Surrogate-model predictions

With ML-r2SCAN+rVV10, we obtain for SiO2(001) (P41212) with a Sc3InN(100) overlayer (remark: this method failed a lab check: work of separation) a work per unit area to separate the interface into two free surfaces of 2.49 J/m2.
Calculations on I4/mmm WSi2(110) on I4/mmm BaO2(001) with ML-r2SCAN+rVV10 (remark: this method failed a lab check: work of separation) yield a work per unit area to separate the interface into two free surfaces of 2.26 J/m2.
With ML-r2SCAN+rVV10, we obtain for Fm-3m Mg2Sn(110) on F-43m YPtSb(110) a work per unit area to separate the interface into two free surfaces of 1.81 J/m2.
Calculations on P6/mmm YGa2(0001) on Pnma Pt3Ge2(001) with ML-r2SCAN+rVV10 yield a work per unit area to separate the interface into two free surfaces of 2.78 J/m2.
Calculations on Ni(111) on MoO3(100) (molybdite structure) with ML-r2SCAN+rVV10 (remark: this method failed a lab check: a work of adhesion's change between two substrates) yield a reversible work per unit area to separate the interface into two free surfaces of 1.21 J/m2.
Calculations on SrZnF4(001) with a CaSb2O6(10-12) overlayer with ML-r2SCAN+rVV10 yield a work per unit area to separate the interface into two free surfaces of 1.22 J/m2.
Calculations on I4/mmm Ba2PbO4(110) on Fm-3m LiI(110) with ML-r2SCAN+rVV10 yield a work per unit area to separate the interface into two free surfaces of 0.77 J/m2.
With ML-r2SCAN+rVV10, we obtain for P63/mmc WSe2(0001) on F-43m BeTe(110) a work per unit area to separate the interface into two free surfaces of 0.23 J/m2.
With ML-r2SCAN+rVV10, we obtain for Pm-3m TiIr3(110) on Fm-3m NiSi2(110) a work per unit area to separate the interface into two free surfaces of 4.83 J/m2.
With ML-r2SCAN+rVV10, we obtain for Fm-3m Pb(100) on P63/mmc Nb4AlC3(0001) a work per unit area to separate the interface into two free surfaces of 2.41 J/m2.
Calculations on SrAu2O4(112) with a BaMoO4(101) overlayer with ML-r2SCAN+rVV10 yield a work per unit area to separate the interface into two free surfaces of 0.56 J/m2.
Calculations on P6/mmm SrPd5(0001) on P63/mmc Mg(10-10) with ML-r2SCAN+rVV10 yield a work per unit area to separate the interface into two free surfaces of 3.86 J/m2.
With ML-r2SCAN+rVV10, we obtain for Ga2AsP(112) [zincblende (110)] with a BiAlO3(11-20) overlayer a work per unit area to separate the interface into two free surfaces of 1.51 J/m2.
With ML-r2SCAN+rVV10, we obtain for YPtSb(110) with a Co2MnSi(110) overlayer (remark: this method failed a lab check: work of separation) a work per unit area to separate the interface into two free surfaces of 2.56 J/m2.
Calculations on NdSb(100) with a TiIr3(111) overlayer with ML-r2SCAN+rVV10 yield a work per unit area to separate the interface into two free surfaces of 2.66 J/m2.
With ML-r2SCAN+rVV10, we obtain for PrMg2(100) with a Ti2AlC(0001) overlayer a work per unit area to separate the interface into two free surfaces of 2.7 J/m2.
Calculations on ScGe(001) with a NiB(010) overlayer with ML-r2SCAN+rVV10 yield a work per unit area to separate the interface into two free surfaces of 2.38 J/m2.
Calculations on In(110) with a NbAs(001) overlayer with ML-r2SCAN+rVV10 yield a work per unit area to separate the interface into two free surfaces of 3.38 J/m2.
With ML-r2SCAN+rVV10, we obtain for I4/mcm Zr2Ni(101) on R-3m KPrO2(10-14) (remark: this method failed a lab check: work of separation) a work per unit area to separate the interface into two free surfaces of 1.13 J/m2.
With ML-r2SCAN+rVV10, we obtain for Mg2V2O7(001) with a PrHg(111) overlayer (remark: this method failed a lab check: work of separation) a work per unit area to separate the interface into two free surfaces of 1.45 J/m2.
Calculations on TiO2(112) (I41/amd) with a CaZnF4(001) overlayer with ML-r2SCAN+rVV10 yield a work per unit area to separate the interface into two free surfaces of 1.59 J/m2.
Calculations on ErAs(100) with a RhTe(10-10) overlayer with ML-r2SCAN+rVV10 yield a work per unit area to separate the interface into two free surfaces of 0.79 J/m2.
Calculations on P63/mmc Ru(10-11) on I4/mcm V5Si3(110) with ML-r2SCAN+rVV10 yield a work per unit area to separate the interface into two free surfaces of 5.74 J/m2.
With ML-r2SCAN+rVV10, we obtain for P6/mmm ZrB2(10-11) on Pnma CaTiO3(100) (remark: this method failed a lab check: work of separation) a work per unit area to separate the interface into two free surfaces of 1.63 J/m2.
With ML-r2SCAN+rVV10, we obtain for Re(0001)/Al-terminated Ti3AlC2(0001) (remark: this method has passed no lab check, and failed one on pairs that react) a reversible work per unit area to separate the interface into two free surfaces of 4.16 J/m2.
With ML-r2SCAN+rVV10, we obtain for Os(0001) on MoB(112) (α-MoB structure) (remark: this method has passed no lab check, and failed one on pairs that react) a reversible work per unit area to separate the interface into two free surfaces of 5.32 J/m2.
With ML-r2SCAN+rVV10, we obtain for Cu(001)/Ca-terminated CaTiO3(010) (remark: this method failed a lab check: a work of adhesion's change between two substrates) a reversible work per unit area to separate the interface into two free surfaces of 0.95 J/m2.
Calculations on SiS2(010) with a Cu2WS4(001) overlayer with ML-r2SCAN+rVV10 yield a work per unit area to separate the interface into two free surfaces of 0.25 J/m2.
Calculations on SrAs(10-10) with a Zr2Si(101) overlayer with ML-r2SCAN+rVV10 (remark: this method failed a lab check: work of separation) yield a work per unit area to separate the interface into two free surfaces of 1.81 J/m2.
With ML-r2SCAN+rVV10, we obtain for body-centered cubic W(110) with a Sr3SnO(100) overlayer a work per unit area to separate the interface into two free surfaces of 2.08 J/m2.
With ML-r2SCAN+rVV10, we obtain for Sn(100)/MgTiO3(10−14) (remark: this method failed a lab check: a work of adhesion's change between two substrates) a reversible work per unit area to separate the interface into two free surfaces of 0.48 J/m2.
With ML-r2SCAN+rVV10, we obtain for PtSe2(0001) with a Nb4AlC3(0001) overlayer a work per unit area to separate the interface into two free surfaces of 2.28 J/m2.